Predictions of a model fitted to DFT for materials that may not exist (not simulated directly):

Calculations on a (001)-oriented Pd₂₉In₅N₅ surface (P4mm) with an ML model of the study of adsorption in HSE06 (starting from r2SCAN's structures) yield a HSE06 adsorption energy of CO of -1.6 eV.

Calculations on La₅PtGe₂ (P4/mbm) with ML-DFT (r2SCAN) yield a predicted band gap of 0.0 eV.

Calculations on Zn0.125Cd0.875S0.25Se0.75/In0.625Al0.375As on AlSb(001) with ML-HSE06 with spin–orbit coupling (remark: this method failed a lab check) yield a CBO (In₀.₆₂₅Al₀.₃₇₅As − Zn₀.₁₂₅Cd₀.₈₇₅S₀.₂₅Se₀.₇₅) of 0.1 eV.

Calculations on Hf₄WIn₃ (P31m) with ML-DFT (r2SCAN) yield a bulk modulus B of 119 GPa.

Calculations on Nb₃Sn on top of AlN(0001) with ML-r2SCAN with HSE06 band edges (remark: this method failed a lab check) yield an electron Schottky barrier of 2.4 eV.

With ML-r2SCAN+U, we obtain for Co3V2O8 (Cmc21) (at 300 K) a κ_lat without phonon-isotope scattering of 7 W m-1 K-1.

With ML-r2SCAN with HSE06 band edges, we obtain for a Co-for-Mg substitution (Co(Mg)) in ordered Mg₀.₈Zn₀.₂O (C2/m) (remark: further charges may be stable) a (+/0) defect level above the top of the valence band of 2.0 eV.

With ML-HSE06 with spin–orbit coupling, we obtain for the interface of HgₓCd₁₋ₓS (x = 0.4375) with ZnₓMg₁₋ₓSe (x = 0.625) on a (110) GaAs substrate (remark: this method failed a lab check) a CBO (Zn₀.₆₂₅Mg₀.₃₇₅Se − Hg₀.₄₃₇₅Cd₀.₅₆₂₅S) of 1.4 eV.